Estimates, from a fitted model

# ML-estimated forbidden gap [eV]; ML-estimated formation energy [eV per atom]; ML-estimated linear thermal expansion coefficient [ppm/°C]; ML-estimated melting temperature T_m [K]
In<sub>0.64</sub>Hf<sub>0.36</sub>Te 0.16 -0.63 17 1195
Li<sub>6</sub>H<sub>4</sub>O<sub>3</sub> 5.5 -1.45 26 906
KSn2Br5 3.1 -1.13 34 595
I-42d Mg<sub>0.2</sub>Zn<sub>0.8</sub>SiP<sub>2</sub> 2.1 -0.44 5.3 1615
CuCoC<sub>4</sub>N<sub>4</sub> 3.1 0.30 8 728
PbTa<sub>0.15</sub>Hf<sub>0.85</sub>O<sub>3</sub> 3.6 -2.68 6.0 1759
Al<sub>1.7</sub>Ga<sub>0.3</sub>O<sub>3</sub> 8.0 -3.30 6.6 2031
CsBa<sub>0.9</sub>Sr<sub>0.1</sub>AsS<sub>4</sub> 2.9 -1.24 23 1038